compound; symmetry; case; functional; result
Gd6PtSb2; P-62m, #189; -; ML-r2SCAN+rVV10; smallest intraband plasma frequency 1.40 eV
BaLaAgS3; Cmcm, #63; (130) slab; ML-r2SCAN+rVV10; mean in-plane tensile surface stress 0.62 N/m